Learned estimates of DFT results for known or invented materials (not calculations):

Task: estimate the ML-DFT (r2SCAN) result for SrCoGe [#107].
Answer: interband ε2 (1.25 eV) 20.4

Task: estimate the ML-DFT (r2SCAN) result for La4RuAs2 [#12].
Answer: interband ε2 (1.25 eV) 14.3

Q: What does ML-r2SCAN+rVV10 give for NiGa2Sb3 [#123]?
A: The interband ε2 (1.25 eV) is 48.0.

Q: What does ML-DFT (r2SCAN) give for Sc4Nb2Ir5Pd6Au2 [#123]?
A: The interband ε2 (1.25 eV) is 28.5.

Q: What does ML-DFT (r2SCAN) give for MnRh6Al5 [Cmmm]?
A: The interband ε2 (1.25 eV) is 25.7.

Task: estimate the ML-DFT (r2SCAN) result for Au2MgIn [#99].
Answer: interband ε2 (1.25 eV) 36.8

Q: What does ML-DFT (r2SCAN) give for ZrIn6Al [#65]?
A: The interband ε2 (1.25 eV) is 53.0.

Q: What does ML-DFT (r2SCAN) give for Fe2Co5Ga [#12]?
A: The interband ε2 (1.25 eV) is 24.0.